Neural-network predictions for possibly hypothetical materials (not simulated directly)

compound	theory	remark	energy of formation [eV per atom]
amorphous As47Ta45Sc8 oxynitride with 9% N	ML-r²SCAN	a learned potential made the glass	-2.39
glassy titanium-germanium-antimony-selenium (15 at.% Ti, 26 at.% Ge, 18 at.% Sb and 41 at.% Se)	ML-r2SCAN+D3	a learned potential made the glass	-0.34
amorphous Si54Sc46 oxynitride with 33% N	ML-r²SCAN	a learned potential made the glass	-2.59
glassy Sc-Si-Ti-O (cation ratio Sc:Si:Ti = 72:20:8)	ML-r²SCAN	a learned potential made the glass	-3.42
glassy gallium-germanium-sulfur (11 at.% Ga, 39 at.% Ge and 50 at.% S)	ML-r2SCAN+D3	a learned potential made the glass	-0.27
glassy Al-doped SiO2 (19 cation % Al)	ML-r²SCAN	a learned potential made the glass	-2.93
glassy Si-Mg-Ti-O (cation ratio Si:Mg:Ti = 66:31:3)	ML-r²SCAN	a learned potential made the glass	-2.92
glassy Y22.3Si16.3Ti1.2O44N16.3	ML-r²SCAN	a learned potential made the glass	-2.89
glassy germanium-arsenic-tellurium-sulfur (7 at.% Ge, 27 at.% As, 19 at.% Te and 47 at.% S)	ML-r2SCAN+D3	a learned potential made the glass	-0.05
glassy (Ti0.75Si0.25)O2	ML-r²SCAN	a learned potential made the glass	-2.87
glassy Si33Ti3.7O43N20.3	ML-r²SCAN	a learned potential made the glass	-2.24
glassy gallium-silicon-selenium-sulfur (8 at.% Ga, 20 at.% Si, 52 at.% Se and 20 at.% S)	ML-r2SCAN+D3	a learned potential made the glass	-0.38
glassy Si-La-Ti-Al-O (cation ratio Si:La:Ti:Al = 58:26:14:2)	ML-r²SCAN	a learned potential made the glass	-3.17
amorphous Si63Sr25Y12 oxide	ML-r²SCAN	a learned potential made the glass	-3.15
glassy Ti-Y-Al-Si-O (cation ratio Ti:Y:Al:Si = 32:28:26:14)	ML-r²SCAN	a learned potential made the glass	-3.28
amorphous As36Se64	ML-r2SCAN+D3	a learned potential made the glass	-0.01